Machine-learning estimates, not calculations

surrogate r²SCAN+rVV10 run on Bi₂Se₃ (0001) (R-3m)/Mg₂NF (101) (I4₁/amd) junction finished: work of separation per unit area = 0.45 J/m2
surrogate r²SCAN+rVV10 run on NdZn (110) (Pm-3m)/AlAs (110) (F-43m) junction (remark: this method failed a lab check: work of separation) finished: work of separation per unit area = 1.63 J/m2
surrogate r²SCAN+rVV10 run on Ag (111) (Fm-3m)/BeSiN₂ (010) (Pna2₁) junction (remark: this method failed a lab check: work of separation) finished: work of separation per unit area = 1.14 J/m2
surrogate r²SCAN+rVV10 run on Ru (0001) (P6₃/mmc)/CuInO₂ (11-20) (R-3m) junction (remark: this method failed a lab check: work of separation) finished: work of separation per unit area = 1.86 J/m2
surrogate r²SCAN+rVV10 run on R-3m KTbS2(10-14) on I-42d ZnGeAs2(110) finished: work of separation per unit area = 0.45 J/m2
surrogate r²SCAN+rVV10 run on Co₂Si (101) (Pnma)/Ta (110) (Im-3m) junction finished: work of separation per unit area = 5.68 J/m2
surrogate r²SCAN+rVV10 run on Ir(111) on ScN(001) (rock salt structure) (remark: this method failed its lab check) finished: interface separation energy = 2.17 J/m2
surrogate r²SCAN+rVV10 run on Mn₂Au (001) (I4/mmm)/Ni₃N (0001) (P6₃22) junction finished: work of separation per unit area = 4.18 J/m2
surrogate r²SCAN+rVV10 run on Ag₂F (10-10) (P-3m1)/RuAl (100) (Pm-3m) junction finished: work of separation per unit area = 3.06 J/m2
surrogate r²SCAN+rVV10 run on HfRu (110) (Pm-3m)/Hf₃AlN (010) (Cmcm) junction finished: work of separation per unit area = 4.73 J/m2
surrogate r²SCAN+rVV10 run on PtS₂ (0001) (P-3m1)/SrAl₄O₇ (100) (C2/c) junction finished: work of separation per unit area = 0.33 J/m2
surrogate r²SCAN+rVV10 run on Nb₅Te₄ (100) (I4/m)/Si (111) (Fd-3m) junction (remark: this method failed a lab check: work of separation) finished: work of separation per unit area = 1.08 J/m2
surrogate r²SCAN+rVV10 run on ZnTe (110) (F-43m)/CuGaS₂ (110) (I-42d) junction finished: work of separation per unit area = 0.36 J/m2
surrogate r²SCAN+rVV10 run on Ru (0001) (P6₃/mmc)/In₂Si₂O₇ (010) (C2/m) junction (remark: this method failed a lab check: work of separation) finished: work of separation per unit area = 1.87 J/m2
surrogate r²SCAN+rVV10 run on Co₂FeAl (100) (Fm-3m)/DyNiSb (100) (F-43m) junction (remark: this method failed a lab check: work of separation) finished: work of separation per unit area = 3.04 J/m2
surrogate r²SCAN+rVV10 run on ScPt₃ (100) (Pm-3m)/Ir₃Ge₇ (100) (Im-3m) junction finished: work of separation per unit area = 3.34 J/m2
surrogate r²SCAN+rVV10 run on CuPd (110) deposited on C (001) (diamond type) (remark: this method failed its lab check) finished: interface separation energy = 3.25 J/m2
surrogate r²SCAN+rVV10 run on VH₂ (111) (Fm-3m)/NbN (10-10) (P-6m2) junction finished: work of separation per unit area = 2.11 J/m2
surrogate r²SCAN+rVV10 run on Pa-3 RuTe2(110) on P42/mnm TiO2(110) finished: work of separation per unit area = 0.63 J/m2
surrogate r²SCAN+rVV10 run on Cu₃NbSe₄ (110) (P-43m)/MoS₂ (0001) (P6₃/mmc) junction finished: work of separation per unit area = 0.38 J/m2
surrogate r²SCAN+rVV10 run on Co₂Si (001) (Pnma)/ZrO₂ (101) (P4₂/nmc) junction (remark: this method failed a lab check: work of separation) finished: work of separation per unit area = 1.25 J/m2
surrogate r²SCAN+rVV10 run on Pnma PdGe(011) on Pm-3m LaZn(100) finished: work of separation per unit area = 2.78 J/m2
surrogate r²SCAN+rVV10 run on PrHg (111) (Pm-3m)/Be₂C (111) (Fm-3m) junction (remark: this method failed a lab check: work of separation) finished: work of separation per unit area = 1.27 J/m2
surrogate r²SCAN+rVV10 run on AgAlTe₂ (101) (I-42d)/CrSi₂ (10-10) (P6₂22) junction finished: work of separation per unit area = 1.47 J/m2
surrogate r²SCAN+rVV10 run on Al (111) (Fm-3m)/BaAgP (0001) (P6₃/mmc) junction (remark: this method failed a lab check: work of separation) finished: work of separation per unit area = 0.63 J/m2
surrogate r²SCAN+rVV10 run on TiS₃ (001) (P2₁/m)/Al₂O₃ (11-23) (R-3c) junction finished: work of separation per unit area = 0.53 J/m2
surrogate r²SCAN+rVV10 run on Ba₂HfS₄ (001) (I4/mmm)/TbVO₄ (110) (I4₁/amd) junction finished: work of separation per unit area = 0.61 J/m2
surrogate r²SCAN+rVV10 run on Cu (111) (Fm-3m)/Pb₃O₄ (110) (Pbam) junction (remark: this method failed a lab check: work of separation) finished: work of separation per unit area = 1.12 J/m2
surrogate r²SCAN+rVV10 run on Ti₂GaN (10-10) (P6₃/mmc)/Zr₃AlN (010) (Cmcm) junction finished: work of separation per unit area = 2.12 J/m2
surrogate r²SCAN+rVV10 run on ZnSnO₃ (11-20) (R3c)/LaGaO₃ (001) (Pnma) junction finished: work of separation per unit area = 2.94 J/m2
surrogate r²SCAN+rVV10 run on Fm-3m Ac(111) on P63/mcm Zr5Si3(0001) finished: work of separation per unit area = 2.34 J/m2
surrogate r²SCAN+rVV10 run on Cu₃Au (100) (Pm-3m)/MoO₂ (101) (P4₂/mnm) junction finished: work of separation per unit area = 2.01 J/m2